Surrogate-model predictions

When a Ca_B substitution beside Al in place of one B atom in h-BN [P63/mmc] is calculated with ML-estimated HSE06, the binding energy (positive if they attract) (Al_B(0) + Ca_B(0) → Al_B–Ca_B(0)) is 0.72 eV. When the Cr_i defect and a single As atom replacing Si on neighbouring sites in diamond cubic Si is calculated with surrogate HSE06, the binding energy of the +2 complex is -0.41 eV. When interstitially diffusing F with charge -1 in rutile TiO2 is calculated with estimated HSE06, the rate-limiting migration barrier is 0.61 eV. We ran ML-predicted r2SCAN on Pd interstitial in charge state +3 in litharge-type SnO and found that its migration barrier is 0.91 eV. We ran ML-HSE06 on a single N atom replacing O directly beside an interstitial C atom in rhombohedral LaAlO3 [R-3c] and found that its pair binding energy for a Fermi level at mid-gap is 1.61 eV. We ran estimated HSE06 on one C atom in place of a host Al atom and the As_O substitutional defect on neighbouring sites in α-Al2O3 and found that its binding energy of the -4 complex is 1.11 eV. We ran estimated HSE06 on a complex of a Cu atom occupying a Hf site and a Cr interstitial in monoclinic HfO2 (remark: shallow levels aren't counted) and found that its ε(+3/+2) measured down from the conduction band edge is 4.69 eV. We ran estimated HSE06 on a complex of a Ge atom occupying a Ga site and substitutional Re on the Ga sublattice in zinc-blende GaP and found that its binding energy (positive if they attract) (Ge_Ga(+1) + Re_Ga(+1) → Ge_Ga–Re_Ga(+2)) is -0.27 eV. When Ga in place of one Zn atom paired with an extra, interstitial Mn atom in B4 ZnO is calculated with estimated HSE06 (remark: shallow levels aren't counted), the ε(+3/+2) − E_V is 1.07 eV. We ran ML-estimated HSE06 on a complex of substitutional Li on the Mg sublattice and Y at a Mg site in rock-salt MgO and found that its binding energy (positive if they attract) (Li_Mg(-1) + Y_Mg(+1) → Li_Mg–Y_Mg(0)) is 0.56 eV. We ran surrogate r2SCAN on Mo_Si bound to a nearest-neighbour Si vacancy, q = +2 in SiC [F-43m] (3C) and found that its kinetic barrier to long-range diffusion is 5.63 eV. When Sb in place of one Ga atom beside substitutional S on the N sublattice in hexagonal GaN is calculated with ML-predicted HSE06, the binding energy, neutral complex from neutral partners is -0.67 eV.